Surrogate-model predictions

## fcc cobalt(111) deposited on platinum monogermanide (011)
ML-estimated r2SCAN+rVV10 results
work per unit area to separate the interface into two free surfaces: 2.72 J/m^2

## V6Si5(011) deposited on rhombohedral gallium oxide (10-11)
ML-estimated r2SCAN+rVV10 results
remark: this method failed a lab check: work of separation
work per unit area to separate the interface into two free surfaces: 2.33 J/m^2

## silicon diselenide (100) deposited on calcium orthostannate (010)
ML-estimated r2SCAN+rVV10 results
work per unit area to separate the interface into two free surfaces: 0.32 J/m^2

## P6/mmm ThNi2(0001) on P63/mmc V2GaC(0001)
ML-estimated r2SCAN+rVV10 results
work per unit area to separate the interface into two free surfaces: 5.15 J/m^2

## magnesium(0001) bonded to platinum silicide (011) (MnP type)
ML-estimated r2SCAN+rVV10 results
remark: this method has passed no lab check, and failed one on pairs that react
reversible work per unit area to separate the interface into two free surfaces: 1.97 J/m^2

## Pm-3m LuMg(110) on P42/mnm IrO2(101)
ML-estimated r2SCAN+rVV10 results
work per unit area to separate the interface into two free surfaces: 5.46 J/m^2

## Fm-3m LaMg3(100) on Fd-3m La2Sn2O7(100)
ML-estimated r2SCAN+rVV10 results
remark: this method failed a lab check: work of separation
work per unit area to separate the interface into two free surfaces: 3.8 J/m^2

## platinum digermanide (010) deposited on rhombohedral copper aluminum oxide (11-20)
ML-estimated r2SCAN+rVV10 results
remark: this method failed a lab check: work of separation
work per unit area to separate the interface into two free surfaces: 0.95 J/m^2

## Pb(001) on MgTiO3(10−14) (ilmenite structure)
ML-estimated r2SCAN+rVV10 results
remark: this method failed a lab check: a work of adhesion's change between two substrates
reversible work per unit area to separate the interface into two free surfaces: 0.41 J/m^2

## hafnium digermanide (010) deposited on zinc germanium phosphide (100)
ML-estimated r2SCAN+rVV10 results
remark: this method failed a lab check: work of separation
work per unit area to separate the interface into two free surfaces: 2.09 J/m^2

## barium hydride chloride (001) deposited on boron oxide (01-11)
ML-estimated r2SCAN+rVV10 results
work per unit area to separate the interface into two free surfaces: 0.4 J/m^2

## samarium(0001) deposited on TiRe(100)
ML-estimated r2SCAN+rVV10 results
work per unit area to separate the interface into two free surfaces: 4.06 J/m^2

## magnesium diboride (10-11) deposited on BaMg2As2(0001)
ML-estimated r2SCAN+rVV10 results
remark: this method failed a lab check: work of separation
work per unit area to separate the interface into two free surfaces: 0.99 J/m^2

## germanium difluoride (011) deposited on aluminum phosphate (0001)
ML-estimated r2SCAN+rVV10 results
work per unit area to separate the interface into two free surfaces: 1.56 J/m^2

## Ba2ZnN2(101) deposited on hafnium silicate (100)
ML-estimated r2SCAN+rVV10 results
work per unit area to separate the interface into two free surfaces: 0.52 J/m^2

## Cmcm ZrSi2(021) on Fm-3m Xe(100)
ML-estimated r2SCAN+rVV10 results
remark: this method failed a lab check: work of separation
work per unit area to separate the interface into two free surfaces: 0.18 J/m^2

## indium nitride (0001)A deposited on SrIn2P2(0001)
ML-estimated r2SCAN+rVV10 results
work per unit area to separate the interface into two free surfaces: 2.2 J/m^2

## thorium oxysulfide (001) deposited on InGaAs2(112) [zincblende (110)]
ML-estimated r2SCAN+rVV10 results
work per unit area to separate the interface into two free surfaces: 0.4 J/m^2

## magnesium metavanadate (10-1) deposited on Li2PdO2(001)
ML-estimated r2SCAN+rVV10 results
work per unit area to separate the interface into two free surfaces: 0.69 J/m^2

## lutetium monosulfide (100) deposited on yttrium antimonide (100)
ML-estimated r2SCAN+rVV10 results
work per unit area to separate the interface into two free surfaces: 0.88 J/m^2

## Hf5Si3(0001) deposited on cadmium chloride (0001)
ML-estimated r2SCAN+rVV10 results
remark: this method failed a lab check: work of separation
work per unit area to separate the interface into two free surfaces: 1.51 J/m^2

## potassium(110) bonded to dinickel boride (101) (CuAl2 type)
ML-estimated r2SCAN+rVV10 results
remark: this method has passed no lab check, and failed one on pairs that react
reversible work per unit area to separate the interface into two free surfaces: 1.35 J/m^2

## barium germanate (001) deposited on boron arsenide (110)
ML-estimated r2SCAN+rVV10 results
work per unit area to separate the interface into two free surfaces: 0.73 J/m^2

## lanthanum monoselenide (100) deposited on platinum monogermanide (011)
ML-estimated r2SCAN+rVV10 results
work per unit area to separate the interface into two free surfaces: 1.87 J/m^2

## scandium oxide (110) deposited on SrZn2As2(10-11)
ML-estimated r2SCAN+rVV10 results
work per unit area to separate the interface into two free surfaces: 1.03 J/m^2

## sodium(111) deposited on Ti5Al2C3(0001)
ML-estimated r2SCAN+rVV10 results
work per unit area to separate the interface into two free surfaces: 1.21 J/m^2

## I4/mmm Pt2Si(100) on Pnma BiCuS2(001)
ML-estimated r2SCAN+rVV10 results
remark: this method failed a lab check: work of separation
work per unit area to separate the interface into two free surfaces: 1.35 J/m^2

## Al(001) on TiSi2(111) (C49 structure)
ML-estimated r2SCAN+rVV10 results
remark: this method has passed no lab check, and failed one on pairs that react
reversible work per unit area to separate the interface into two free surfaces: 1.9 J/m^2

## rubidium hexachloroplatinate (100) deposited on Ca3SnO(100)
ML-estimated r2SCAN+rVV10 results
work per unit area to separate the interface into two free surfaces: 1.28 J/m^2

## IrGe4(10-11) deposited on zirconium(10-11)
ML-estimated r2SCAN+rVV10 results
work per unit area to separate the interface into two free surfaces: 3.68 J/m^2

## P21/m Ir4Si5(001) on Fm-3m SrS(100)
ML-estimated r2SCAN+rVV10 results
remark: this method failed a lab check: work of separation
work per unit area to separate the interface into two free surfaces: 0.9 J/m^2

## tantalum disilicide (10-10) deposited on NbAu2(10-11)
ML-estimated r2SCAN+rVV10 results
work per unit area to separate the interface into two free surfaces: 3.27 J/m^2